GeTa<sub>2</sub>O<sub>6</sub> (Cc), at 300 K | ML-r²SCAN | phonon thermal diffusivity D<sub>ph</sub> 2.19 mm²/s
Zn<sub>2</sub>Ca<sub>3</sub>O<sub>10</sub> (I4/m), at 300 K | ML-r²SCAN | phonon thermal diffusivity D<sub>ph</sub> 1.26 mm²/s
RbCs<sub>2</sub>H<sub>3</sub> (I4/mmm), at 300 K | ML-r²SCAN | phonon thermal diffusivity D<sub>ph</sub> 1.19 mm²/s
Tl<sub>2</sub>Ge<sub>2</sub>Se<sub>5</sub> (C2/c), at 300 K | ML-r²SCAN+rVV10 | phonon thermal diffusivity D<sub>ph</sub> 0.280 mm²/s
PdFeMn<sub>3</sub>O<sub>6</sub> (R-3c), at 300 K | ML-r²SCAN+U | phonon thermal diffusivity D<sub>ph</sub> 2.87 mm²/s
K<sub>2</sub>S<sub>2</sub>O<sub>8</sub> (P-1), at 300 K | ML-r²SCAN | phonon thermal diffusivity D<sub>ph</sub> 0.46 mm²/s
HgMgSi<sub>2</sub>P<sub>4</sub> (I-4), at 300 K | ML-r²SCAN+rVV10 | phonon thermal diffusivity D<sub>ph</sub> 3.88 mm²/s
Cr<sub>3</sub>KS<sub>5</sub> (C2/m), at 300 K | ML-r²SCAN | phonon thermal diffusivity D<sub>ph</sub> 3.07 mm²/s
CrGe<sub>2</sub>Sb<sub>2</sub>SO<sub>10</sub> (C2/c), at 300 K | ML-r²SCAN+U | phonon thermal diffusivity D<sub>ph</sub> 1.38 mm²/s
Ca2W3O8 (P63mc), at 300 K | ML-r²SCAN+U | phonon thermal diffusivity D<sub>ph</sub> 3.10 mm²/s
Th<sub>2</sub>CsAs<sub>3</sub> (R3), at 300 K | ML-r²SCAN+rVV10 | phonon thermal diffusivity D<sub>ph</sub> 1.98 mm²/s
CaBa<sub>4</sub>TeO<sub>8</sub> (Fm-3m), at 300 K | ML-r²SCAN | phonon thermal diffusivity D<sub>ph</sub> 0.99 mm²/s
NiCuO<sub>2</sub> (I4<sub>1</sub>/amd), at 300 K | ML-r²SCAN | phonon thermal diffusivity D<sub>ph</sub> 7.2 mm²/s
Al<sub>4</sub>GaAs<sub>5</sub> (Imm2), at 300 K | ML-r²SCAN+rVV10 | phonon thermal diffusivity D<sub>ph</sub> 29.8 mm²/s
RuYBa<sub>3</sub>SbO<sub>9</sub> (P6<sub>3</sub>mc), at 300 K | ML-r²SCAN | phonon thermal diffusivity D<sub>ph</sub> 0.81 mm²/s
PrK<sub>2</sub>SbS<sub>4</sub> (P2/c), at 300 K | ML-r²SCAN+rVV10 | phonon thermal diffusivity D<sub>ph</sub> 0.88 mm²/s
Gd2IrO6 (P321), at 300 K | ML-r²SCAN | phonon thermal diffusivity D<sub>ph</sub> 1.28 mm²/s
Ca3InP3 (Pnma), at 300 K | ML-r²SCAN | phonon thermal diffusivity D<sub>ph</sub> 1.41 mm²/s
VCu<sub>2</sub>SiO<sub>5</sub> (C2/m), at 300 K | ML-r²SCAN+U | phonon thermal diffusivity D<sub>ph</sub> 1.36 mm²/s
Sr4Ga2Te2Se5 (Cmc21), at 300 K | ML-r²SCAN+rVV10 | phonon thermal diffusivity D<sub>ph</sub> 1.00 mm²/s
In<sub>5</sub>AuS<sub>8</sub> (F-43m), at 300 K | ML-r²SCAN | phonon thermal diffusivity D<sub>ph</sub> 0.52 mm²/s
ZnCuO<sub>2</sub> (Pc), at 300 K | ML-r²SCAN | phonon thermal diffusivity D<sub>ph</sub> 4.8 mm²/s
Mo<sub>2</sub>PdO<sub>6</sub> (C2/c), at 300 K | ML-r²SCAN | phonon thermal diffusivity D<sub>ph</sub> 2.49 mm²/s
TlMn<sub>2</sub>Rb<sub>2</sub>F<sub>8</sub> (Cmmm), at 300 K | ML-r²SCAN+U | phonon thermal diffusivity D<sub>ph</sub> 0.44 mm²/s